* RhBi on ZnO(000-1): ML-r2SCAN with HSE06 band edges (remark: this method failed a lab check) electron barrier 0.88 eV
* film of Ta₂B on GaN(0001): ML-r2SCAN with HSE06 band edges (remark: this method failed a lab check) electron barrier 0.44 eV
* LaPd5 on diamond(001): ML-r2SCAN with HSE06 band edges (remark: this method failed a lab check) electron barrier 4.22 eV
* film of Pd₅B₂ on SiGe(110): ML-r2SCAN with HSE06 band edges (remark: this method failed a lab check) electron barrier 0.74 eV
* ScRu on Cd2SeTe(001): ML-r2SCAN with HSE06 band edges (remark: this method failed a lab check) electron barrier -0.16 eV
* film of AuGa₂ on O-terminated diamond(100): ML-r2SCAN with HSE06 band edges (remark: this method failed a lab check) electron barrier 3.49 eV
* film of Zr₅Si₃ on ZnO(000-1): ML-r2SCAN with HSE06 band edges (remark: this method failed a lab check) electron barrier 0.09 eV
* Ti3AlC2 on CdTe(001): ML-r2SCAN with HSE06 band edges (remark: this method failed a lab check) electron barrier 0.29 eV